Estimated by a model fitted to DFT

Compound  Space group  Case  Method  Result
CaF2  Fm-3m  Zr at a Ca site paired with a vacancy on the Ca site  ML-estimated HSE06  binding energy of the pair in charge state +1 1.16 eV
wurtzite AlN  P63mc  potassium in place of one aluminum atom paired with a nitrogen interstitial  estimated HSE06  binding energy when E_F lies at the valence band's top 1.59 eV
2H-MoS2  -  N on S's site next to Sn on Mo's site  ML-HSE06  fixed-charge binding energy (q = -3) -0.75 eV
zinc-blende InP  -  one Cr atom in an interstitial position next to Ga on the P sublattice  ML-estimated HSE06  binding energy (positive if they attract) (Ga_P(-1) + Cr_i(+1) → Ga_P–Cr_i(0)) 1.32 eV
bixbyite In2O3  Ia-3  complex of Cd replacing an In atom and an O atom at an interstitial site  ML-HSE06  binding energy (positive if they attract) (between neutral defects) 1.15 eV
ZrSiO4  I41/amd  complex of Ge in place of one Si atom and La on the Zr site  surrogate HSE06  binding energy associated with Ge_Si(-1) + La_Zr(-1) → Ge_Si–La_Zr(-2) -0.18 eV
bulk 2H-WSe2  -  complex of N in place of one Se atom and P on the Se site  ML-estimated HSE06  binding energy for N_Se(0) + P_Se(-1) → N_Se–P_Se(-1) 0.05 eV
wurtzite GaN  P63mc  C on N's site next to interstitial K  ML-predicted HSE06  binding energy (positive if they attract) (C_N(0) + K_i(+1) → C_N–K_i(+1)) 0.26 eV